Machine-learning estimates (not simulated directly):

According to ML-DFT-r2SCAN, AlS₃O₉Cl₃ (space group #147) (T/K = 300) has a median phonon lifetime (heat-carrying modes) of 4 ps.
At the ML-DFT-r2SCAN level, Gd₃K₃Se₄S₂O₂₄ (space group #13) (T/K = 300) shows a median phonon lifetime (heat-carrying modes) of 3.3 ps.
At the ML-r2SCAN+rVV10 level, CrCO₄ (space group #12) (T/K = 300) shows a median phonon lifetime (heat-carrying modes) of 8 ps.
At the ML-r2SCAN+U level, OsCrCo₂O₆ (space group #148) (T/K = 300) shows a median phonon lifetime (heat-carrying modes) of 20 ps.
At the ML-r2SCAN+rVV10 level, Nb2FeO2S4 (space group C2/m) (at 300 K) shows a median phonon lifetime (heat-carrying modes) of 12 ps.
According to ML-r2SCAN+U, CuMnZnO₄ (space group #74) (T/K = 300) has a median phonon lifetime (heat-carrying modes) of 24 ps.
At the ML-DFT-r2SCAN level, Cd₃MgSe₄ (space group #215) (T/K = 300) shows a median phonon lifetime (heat-carrying modes) of 56 ps.
According to ML-DFT-r2SCAN, Li₂NaAsH₂O₅ (space group #2) (T/K = 300) has a median phonon lifetime (heat-carrying modes) of 5 ps.